Values estimated by a neural network:

K(ClO2)F2 (Cmcm) by ML-r²SCAN -> hole mass 4.0 m_e
melt-quenched amorphous Si–Zn–K–B–O (15.6 at.% Si, 9.3 at.% Zn, 8.9 at.% K, 8.5 at.% B and 57.7 at.% O) by ML-r2SCAN with HSE06's shift (remark: a learned potential made the glass; this method failed a lab check) -> predicted Tauc gap 4.76 eV
Cu2BiPuO6 (R-3) by ML-r²SCAN -> mean electron mass 4.5 electron masses
BaDy3Mn4H10 (Cc) by ML-r2SCAN+U -> mean electron mass 2.8 electron masses